| crystal | symmetry | system | functional | surface energy [J/m²] |
|---|---|---|---|---|
| Ba2Sr5Bi2S10 | Pnma | (101) surface | ML-r²SCAN+rVV10 | 0.7 |
| orthorhombic PbGa3Te4 | Cmmm | (111) surface | ML-r²SCAN+rVV10 | 0.3 |
| hexagonal CaCu2Al | P6_3/mmc | (0001) surface | ML-r2SCAN | 0.9 |
| tetragonal Hf4GaP | I422 | (100) surface | ML-r2SCAN | 2.3 |
| hexagonal NdCoPb | P6_3mc | (0001) surface | ML-r2SCAN | 1.1 |
| orthorhombic Ba6AgRh2Au | Pmmm | (111) surface | ML-r2SCAN | 0.4 |
| trigonal La2RuIr5 | P-3m1 | (10-13) surface | ML-r2SCAN | 1.9 |
| trigonal KLaMn(CN)6 | P-31c | (10-11) surface | ML-r2SCAN | 0.3 |
| Hf2AsP | P63/mmc | (10-10) surface | ML-r2SCAN | 1.4 |
| monoclinic Rh6Sn5B2 | C2/m | (201) surface | ML-r2SCAN | 1.3 |
| orthorhombic CuCdAlTe3 | C222_1 | (301) surface | ML-r²SCAN+rVV10 | 0.5 |
| monoclinic Cs3Cd2SbO6 | C2/m | (001) surface | ML-r2SCAN | 0.3 |
| rhombohedral K2Se2 | R-3 | (21-34) surface | ML-r2SCAN | 0.2 |
| triclinic Cd2Er4O7 | P-1 | (021) surface | ML-r2SCAN | 0.8 |
| trigonal Ni20Cd9 | P321 | (11-20) surface | ML-r2SCAN | 1.4 |
| Ac5ZrN6 | C2/m | (001) surface | ML-r2SCAN | 0.7 |
| hexagonal BaZnZrO4 | P6_3 | (11-20) surface | ML-r2SCAN | 0.9 |
| Y6Mg3O2N2H2S6 | P-1 | (111) surface | ML-r2SCAN | 0.8 |
| orthorhombic LiMgPaS4 | Imma | (010) surface | ML-r²SCAN+rVV10 | 0.5 |
| rhombohedral B3BeN | R-3c | (10-14) surface | ML-r2SCAN | 1.4 |
| orthorhombic Sr16Ga24Sn7As | Fmmm | (110) surface | ML-r2SCAN | 0.7 |
| orthorhombic NaAl2Ta | Pnma | (001) surface | ML-r²SCAN+rVV10 | 0.6 |
| tetragonal NbAg | P4/nmm | (103) surface | ML-r2SCAN | 1.7 |
| orthorhombic ZrTiN | Pmn2_1 | (011) surface | ML-r2SCAN | 2.3 |
| ZnV63N64 | Fm-3m | (211) surface | ML-PBEsol | 2.4 |
| monoclinic CsLa2NbO6 | P2_1/c | (012) surface | ML-r2SCAN | 0.6 |
| orthorhombic Zr5W3Os4Si6 | Amm2 | (102) surface | ML-r2SCAN | 2.5 |
| monoclinic Zr2(PO4)2(SO4) | Cm | (111) surface | ML-r2SCAN | 0.8 |
| hexagonal ZrNiGa | P-62m | (20-21) surface | ML-r2SCAN | 2.0 |
| Ca2TaNbSb2 | Cm | (010) surface | ML-r2SCAN | 1.0 |
| orthorhombic Nb6Co5 | Ibam | (031) surface | ML-r2SCAN | 2.6 |
| rhombohedral NaInO2 | R-3m | (10-11) surface | ML-r2SCAN | 1.2 |